According to ML-r²SCAN+rVV10, P21/m Y2S3(10-1) on F-43m GaP(111)A, fit 3 (remark: this method failed a lab check) has a work of separation per unit area of 1.07 J m⁻².
According to ML-r²SCAN+rVV10, P4/nmm BaZrN2(001) on C2221 BaNb2O6(001) (remark: this method failed a lab check) has a work of separation per unit area of 1.49 J m⁻².
At the ML-r²SCAN+rVV10 level, cubic Na2Se(110)/hexagonal ScAl3C3(0001) (remark: this method failed a lab check) shows a work of separation per unit area of 1.22 J m⁻².
According to ML-r²SCAN+rVV10, hexagonal GaS(0001)/hexagonal GaN(0001)A (remark: this method failed a lab check) has a work of separation per unit area of 0.70 J m⁻².